Hi all, just a reminder that the ML-estimated formation enthalpy of Li<sub>3</sub>CsCl<sub>4</sub> is -2.2 eV/atom.
The ML-estimated thermal conductivity κ of SrAs3 is 0.240 W/m·K.
yeah Ag<sub>3</sub>SbSe<sub>3</sub> (R3c) has an ML-estimated band gap of 1.8 eV
The ML-estimated forbidden gap of HgK<sub>2</sub>H<sub>4</sub>Se<sub>2</sub>O<sub>2</sub> [Cccm] is close to 2.29 electron volts.